Machine-learning estimates, not calculations

ScPt3(111) (Pm-3m)/NiSi2(110) (Fm-3m) junction | ML-predicted r2SCAN+rVV10 | work of separation: 3.45 J/m²